Values estimated by a neural network for real and hypothetical materials (not first-principles results):

Within ML-r2SCAN+rVV10, triclinic MnGa2TeS3(1 0 1) surface in #1 is found to have an ionization potential (IP) of 5.94 eV.
Within ML-r2SCAN, the (0001) surface of SrYAlTiO6 in R3 is found to have an ionization potential (IP) of 4.98 eV.